{"formula": "La3Ni2Si7", "sg": "Cmmm", "xc": "ML-r2SCAN", "states at the Fermi level [per eV per atom]": 0.35}
{"formula": "Ba2Al7Si", "sg": "P-4m2", "xc": "ML-r2SCAN", "states at the Fermi level [per eV per atom]": 0.23}
{"formula": "GaMn8Ag3", "sg": "R3m", "xc": "ML-r2SCAN", "states at the Fermi level [per eV per atom]": 0.59}
{"formula": "Mg4CdAgPd16", "sg": "C2/m", "xc": "ML-r2SCAN", "states at the Fermi level [per eV per atom]": 0.8}
{"formula": "Ca3Mg2Ni7", "sg": "R-3m", "xc": "ML-r2SCAN", "states at the Fermi level [per eV per atom]": 0.7}
{"formula": "TaSe", "sg": "P-6m2", "xc": "ML-r2SCAN", "states at the Fermi level [per eV per atom]": 0.60}
{"formula": "Y2PdGe", "sg": "Amm2", "xc": "ML-r2SCAN", "states at the Fermi level [per eV per atom]": 0.41}
{"formula": "Y2ZnGe3", "sg": "P-6m2", "xc": "ML-r2SCAN", "states at the Fermi level [per eV per atom]": 0.21}
{"formula": "Sr2AgMn6", "sg": "P-3m1", "xc": "ML-r2SCAN", "states at the Fermi level [per eV per atom]": 0.54}
{"formula": "Y3TeIr2", "sg": "P-3m1", "xc": "ML-r2SCAN+rVV10", "states at the Fermi level [per eV per atom]": 0.43}
{"formula": "SiV", "sg": "Cmcm", "xc": "ML-r2SCAN", "states at the Fermi level [per eV per atom]": 0.52}
{"formula": "Mg2NiGe", "sg": "P6_3/mmc", "xc": "ML-r2SCAN", "states at the Fermi level [per eV per atom]": 0.26}
{"formula": "Ti4PdN2", "sg": "Cmcm", "xc": "ML-r2SCAN", "states at the Fermi level [per eV per atom]": 0.55}
{"formula": "La5ZnIn4", "sg": "P4/mmm", "xc": "ML-r2SCAN", "states at the Fermi level [per eV per atom]": 0.64}
{"formula": "Ni5ZnGe3", "sg": "P6_3/mcm", "xc": "ML-r2SCAN", "states at the Fermi level [per eV per atom]": 0.43}
{"formula": "Y4Hf5Si2As2", "sg": "C2/m", "xc": "ML-r2SCAN", "states at the Fermi level [per eV per atom]": 0.65}